ML-r2SCAN meta-GGA predicts that ScSbO3 (C2/c) has a hole effective mass mh* of 3 m_0.

ML-r2SCAN meta-GGA gives Cs2ZnHfS4 (Fddd) a hole effective mass mh* of 2.3 m_0.

ML-r2SCAN meta-GGA gives Ba2YHO3 (P4/nmm) a hole effective mass mh* of 2.3 m_0.

ML-r2SCAN+U predicts that MnInF4 (P-1) has a hole effective mass mh* of 5 m_0.

ML-r2SCAN meta-GGA gives La2TiO5 (Cm) a hole effective mass mh* of 3.1 m_0.

ML-r2SCAN meta-GGA predicts that Gd7Ti5O20 (Pm) has a hole effective mass mh* of 15 m_0.

ML-r2SCAN meta-GGA gives SrBi6V4O20 (P-1) a hole effective mass mh* of 5 m_0.

ML-r2SCAN meta-GGA predicts that La3BiSn4O14 (R-3m) has a hole effective mass mh* of 2.6 m_0.